* In4HfCs4SiP8(110) (space group No. 23): ML-r²SCAN E_surf 0.36 J/m2